Machine-learning estimates, not calculations

At the ML-estimated HSE06 level, Cu(i)-F(O) in α-quartz silicon dioxide shows an association energy ((F(O)-Cu(i))^0 formed from F(O)^- + Cu(i)^+, energy cost of separating the pair) of 2.59 eV.